Rough figures, taken from calculations and perturbed at random.

For a 2-fold supercell of the Σ13(510) boundary in tungsten with one sulfur atom in interstice 3 and another replacing the host atom at the tight site, the GB segregation energy E_seg per defect at the approximate r2SCAN (VASP, on a learned potential's structure, cutoff ev: 450, mesh ang: 32, semicore: True) level of theory is about -2.22 eV.
Using approximate HSE06 hybrid DFT, we find that the solute segregation energy ΔE_seg referenced to a bulk-like site in Si for an interstitial F atom at the Si₀.₅Ge₀.₅-on-Si(111) interface (areal density 1.95 × 10¹⁴ cm⁻²) (remark: the alloy is an ordered stand-in) is -0.02 eV.
Property: work of separation; system: Pa-3 CoS2(100) on Fm-3m ThN(100); approximate r2SCAN+rVV10 value: about 2.2 J/m².
Based on approximate r2SCAN meta-GGA, the GB segregation energy E_seg per defect for a Σ27(552) grain boundary in Mo with its roomy atom taken out and S for its tight atom is estimated at about -2.11 eV.
According to approximate r2SCAN meta-GGA, the ΔE_m for migration in the (0 0 1) plane for V(O)-mediated C(O) diffusion in lanthana (P3̄m1, No. 164, hexagonal, neutral) equals about 0.8 eV.
Using approximate HSE06 hybrid DFT, we find that the E_b (neutral defects, > 0 is attractive) for a Ge-on-Al substitution adjacent to a Ge-on-Al substitution (GeAl–GeAl) in wurtzite aluminum nitride is about 1.90 eV.
The ΔE_v (PtTeSe relative to CdCl₂) that approximate r2SCAN+rVV10 with HSE06 band edges assigns to a CdCl₂/PtTeSe van der Waals heterostructure (remark: this method failed a lab check: barrier for holes) is 3.43 eV.
The approximate r2SCAN meta-GGA ΔE_v (Al₀.₅Ga₀.₅As relative to GaAs) for the Al₀.₅Ga₀.₅As/GaAs(001) interface is about -0.24 eV.
